Approximate values from a learned model for possibly hypothetical materials (not calculations)

We ran ML-r2SCAN+rVV10 on amorphous Co69Na16Si15 oxide (remark: a learned potential made the glass) and found that its formation energy per atom is -1.96 eV atom⁻¹.

When amorphous B₄₂.₈Ca₄.₂O₂₂.₃N₃₀.₇ is calculated with ML-r2SCAN+rVV10 (remark: a learned potential made the glass), the formation energy per atom is -1.63 eV atom⁻¹.

We ran ML-r2SCAN+rVV10 on amorphous SiBaON (35.7 at.% Si, 2.3 at.% Ba, 38.4 at.% O and 23.6 at.% N) (remark: a learned potential made the glass) and found that its formation energy per atom is -2.17 eV atom⁻¹.

We ran ML-r2SCAN+rVV10 on amorphous germanium-antimony-selenium (42 at.% Ge, 27 at.% Sb and 31 at.% Se) (remark: a learned potential made the glass) and found that its formation energy per atom is 0.00 eV atom⁻¹.

When amorphous titanium hafnium aluminum oxide (Ti$_{0.41}$Hf$_{0.4}$Al$_{0.19}$O$_{1.905}$) is calculated with ML-r2SCAN+rVV10 (remark: a learned potential made the glass), the formation energy per atom is -3.47 eV atom⁻¹.

We ran ML-r2SCAN+rVV10 on amorphous Si₂₀.₁Al₁₃.₂Zn₃.₃O₆₃.₄ (remark: a learned potential made the glass) and found that its formation energy per atom is -2.93 eV atom⁻¹.

We ran ML-r2SCAN+rVV10 on amorphous La₂₈.₆Si₈Nb₅.₅O₂₉N₂₉ (remark: a learned potential made the glass) and found that its formation energy per atom is -2.50 eV atom⁻¹.

When amorphous Ti₁₅.₇P₁₂.₂La₄.₂O₆₈ is calculated with ML-r2SCAN+rVV10 (remark: a learned potential made the glass), the formation energy per atom is -3.07 eV atom⁻¹.

We ran ML-r2SCAN+rVV10 on amorphous Nb₂₃.₃Hf₆.₂O₇₀.₅ (remark: a learned potential made the glass) and found that its formation energy per atom is -3.02 eV atom⁻¹.

We ran ML-r2SCAN+rVV10 on amorphous germanium-arsenic-tellurium-sulfur (18 at.% Ge, 19 at.% As, 40 at.% Te and 23 at.% S) (remark: a learned potential made the glass) and found that its formation energy per atom is -0.02 eV atom⁻¹.

We ran ML-r2SCAN meta-GGA on amorphous cobalt-tantalum-boron (81 at.% Co, 10 at.% Ta and 9 at.% B) (remark: a learned potential made the glass) and found that its formation energy per atom is 0.06 eV atom⁻¹.

We ran ML-r2SCAN+rVV10 on amorphous silicon-tellurium-selenium (26 at.% Si, 61 at.% Te and 13 at.% Se) (remark: a learned potential made the glass) and found that its formation energy per atom is -0.04 eV atom⁻¹.

When amorphous Si₃₁.₂Al₇.₈O₃₄.₈N₂₆.₂ is calculated with ML-r2SCAN+rVV10 (remark: a learned potential made the glass), the formation energy per atom is -2.09 eV atom⁻¹.

We ran ML-r2SCAN+rVV10 on amorphous In47Zn33Ge20 oxide (remark: a learned potential made the glass) and found that its formation energy per atom is -1.72 eV atom⁻¹.

We ran ML-r2SCAN+rVV10 on amorphous tin-arsenic-tellurium-selenium (47 at.% Sn, 17 at.% As, 7 at.% Te and 29 at.% Se) (remark: a learned potential made the glass) and found that its formation energy per atom is -0.12 eV atom⁻¹.

We ran ML-r2SCAN meta-GGA on amorphous zirconium-titanium-nitrogen (64 at.% Zr, 8 at.% Ti and 28 at.% N) (remark: a learned potential made the glass) and found that its formation energy per atom is -0.89 eV atom⁻¹.

When amorphous Sn₂₈.₇Zr₄.₇O₆₆.₇ is calculated with ML-r2SCAN+rVV10 (remark: a learned potential made the glass), the formation energy per atom is -2.00 eV atom⁻¹.

We ran ML-r2SCAN+rVV10 on amorphous In₁₆.₈Mg₁₁.₅Sn₉.₈Zn₂.₉O₅₉.₁ (remark: a learned potential made the glass) and found that its formation energy per atom is -2.02 eV atom⁻¹.

We ran ML-r2SCAN+rVV10 on amorphous Si₁₅.₈W₉.₆B₅.₆O₆₈.₉ (remark: a learned potential made the glass) and found that its formation energy per atom is -2.57 eV atom⁻¹.

We ran ML-r2SCAN+rVV10 on amorphous Si₃₄.₈B₄.₃O₃₀.₄N₃₀.₄ (remark: a learned potential made the glass) and found that its formation energy per atom is -1.87 eV atom⁻¹.

When amorphous germanium-silicon-tellurium (35 at.% Ge, 54 at.% Si and 11 at.% Te) is calculated with ML-r2SCAN+rVV10 (remark: a learned potential made the glass), the formation energy per atom is 0.17 eV atom⁻¹.

We ran ML-r2SCAN meta-GGA on amorphous cobalt-iron-yttrium-boron (52 at.% Co, 18 at.% Fe, 8 at.% Y and 22 at.% B) (remark: a learned potential made the glass) and found that its formation energy per atom is -0.04 eV atom⁻¹.

We ran ML-r2SCAN meta-GGA on amorphous Fe66Co26Y8 (remark: a learned potential made the glass) and found that its formation energy per atom is 0.06 eV atom⁻¹.

We ran ML-r2SCAN+rVV10 on amorphous GeLuON (34.8 at.% Ge, 4.3 at.% Lu, 30.4 at.% O and 30.4 at.% N) (remark: a learned potential made the glass) and found that its formation energy per atom is -1.15 eV atom⁻¹.